Estimated by a model fitted to DFT

Task: estimate the ML-estimated HSE06 result for a nearest-neighbor pair of an extra, interstitial oxygen atom and a chlorine atom at an interstitial site in 4H-SiC.
Answer: E_B (neutral) 1.21 eV

Task: estimate the surrogate HSE06 result for Sr in place of one Al atom paired with a V_Al vacancy in θ-Al2O3.
Answer: charge-conserving binding energy for Sr_Al(-1) + v_Al(-1) → Sr_Al–v_Al(-2) 0.86 eV

Task: estimate the ML-estimated HSE06 result for the Be_i defect as a nearest neighbour of one Si atom in place of a host O atom in polar orthorhombic HfO2 (remark: shallow levels aren't counted).
Answer: ε(-2/-4) − E_V 5.76 eV

Q: What does ML-r2SCAN give for interstitially diffusing Ge, q = +2 in bixbyite Sc2O3?
A: The kinetic barrier to long-range diffusion is 1.64 eV.

Task: estimate the surrogate HSE06 result for a complex of calcium replacing a zirconium atom and a lithium atom at an interstitial site in monoclinic ZrO2 (remark: shallow levels aren't counted).
Answer: ε(+1/-1) referenced to the valence band edge 1.08 eV

Q: What does surrogate HSE06 give for K at a Ga site next to an extra, interstitial F atom in wurtzite GaN?
A: The E_B (neutral) is 1.7 eV.

Q: What does estimated r2SCAN give for La(i) [+3] in BeO in P63mc (wurtzite)?
A: The long-range migration barrier is 2.61 eV.

Task: estimate the estimated r2SCAN result for Ru_Si–V_Si pair [-1] in Si in Fd-3m (diamond-cubic).
Answer: migration barrier 1.51 eV

Task: estimate the ML-predicted r2SCAN result for interstitially diffusing Mn, q = +2 in ZnSe (zinc-blende).
Answer: migration energy 0.54 eV

Q: What does ML-estimated HSE06 give for the As_B-P_As pair in zinc-blende BAs?
A: The energy gain upon As_B(0) + P_As(0) → As_B–P_As(0) is 0.56 eV.

Q: What does ML-predicted HSE06 give for the Sn-on-Al substitution directly beside Li on the Al sublattice in wurtzite AlN (remark: shallow levels aren't counted)?
A: The transition level above valence band (+2/+1) is 0 eV.

Task: estimate the ML-estimated HSE06 result for the Te_O-Y_Ge complex in quartz-type GeO2.
Answer: pair binding energy (Te_O(+2) + Y_Ge(+1) → Te_O–Y_Ge(+3)) 3.66 eV

Q: What does surrogate HSE06 give for a complex of substitutional Ca on the Zr sublattice and a Ge atom occupying a Hf site in Hf0.5Zr0.5O2 in hafnia's polar orthorhombic form, with Hf and Zr in alternate (001) planes?
A: The binding energy of the pair in charge state -4 is -0.32 eV.

Q: What does ML-r2SCAN give for Sn substituting Ta and migrating via a Ta vacancy in TaN (WC-type)?
A: The rate-limiting migration barrier is 3.58 eV.

Task: estimate the ML-HSE06 result for interstitial H next to interstitial N in α-quartz SiO2 in P3221.
Answer: fixed-charge binding energy (q = -2) -0.45 eV

Task: estimate the ML-predicted r2SCAN result for vacancy-mediated Pd_Si (V_Si partner) in orthorhombic NiSi.
Answer: rate-limiting migration barrier 1.7 eV

Q: What does estimated HSE06 give for a complex of C replacing a N atom and Mg in place of one B atom in bulk hexagonal BN?
A: The binding energy in the neutral charge state is 1.25 eV.

Q: What does ML-r2SCAN give for the -5 state of substitutional Cu on the In sublattice diffusing with a In vacancy in In2O3 in Ia-3 (bixbyite)?
A: The hopping barrier for long-range diffusion is 1.86 eV.

Q: What does ML-predicted HSE06 give for a complex of nitrogen in place of one selenium atom and a cobalt interstitial in 2H-WSe2 in P63/mmc?
A: The binding energy at E_F = mid-gap is 0.72 eV.

Task: estimate the estimated HSE06 result for Sr in place of one Ga atom next to a Ni interstitial in zinc-blende GaAs.
Answer: E_B (neutral) 0.71 eV

Task: estimate the estimated r2SCAN result for Si in interstitial configuration carrying total charge +2 in C (diamond-cubic).
Answer: migration enthalpy 3.51 eV

Task: estimate the surrogate r2SCAN result for diffusing Co interstitials [+1] in GaSb in F-43m (zinc-blende).
Answer: migration barrier 0.41 eV

Q: What does surrogate HSE06 give for substitutional Ga on the Si site in the first coordination shell of an extra Fe atom between lattice sites in zinc-blende SiGe in F-43m (an ordered alloy)?
A: The binding energy at E_F = mid-gap is 0.37 eV.

Task: estimate the estimated HSE06 result for a potassium interstitial beside a zinc atom occupying a germanium site in diamond-cubic Ge in Fd-3m.
Answer: neutral binding energy 1.46 eV